formula	space group	case	method	surface formation energy [J m-2]
CuBa4N3	P2/m	(131) surface	ML-r²SCAN+rVV10	0.5